Surrogate-model predictions

| compound | theory | remark | work of separation [J/m²] |
|---|---|---|---|
| cubic NdHg(100) with a cubic ZrW$_{2}$(100) overlayer | surrogate r2SCAN+rVV10 | - | 3.67 |
| cubic ThRh$_{3}$(111) with a hexagonal V$_{2}$GaC(0001) overlayer | surrogate r2SCAN+rVV10 | - | 5.07 |
| rhombohedral PrAlO$_{3}$(01$\bar{1}$2) with a cubic Ca(100) overlayer | surrogate r2SCAN+rVV10 | this method failed a lab check: work of separation | 1.39 |
| Ag(111)/IrO$_{2}$(101) interface | surrogate r2SCAN+rVV10 | this method has passed no lab check, and failed one on pairs that react | 1.48 |
| monoclinic Ga$_{2}$Se$_{3}$(010) with a tetragonal CuAlSe$_{2}$(110) overlayer | surrogate r2SCAN+rVV10 | - | 1.21 |
| rhombohedral Ni$_{3}$Se$_{2}$(01$\bar{1}$2) with a monoclinic CuAl(001) overlayer | surrogate r2SCAN+rVV10 | - | 1.79 |
| orthorhombic BaAg$_{2}$(112) with a hexagonal Mg(10$\bar{1}$1) overlayer | surrogate r2SCAN+rVV10 | - | 1.33 |
| AgMg(110)/polar orthorhombic hafnia-type HfO$_{2}$(110) interface | surrogate r2SCAN+rVV10 | this method failed a lab check: a work of adhesion's change between two substrates | 1.43 |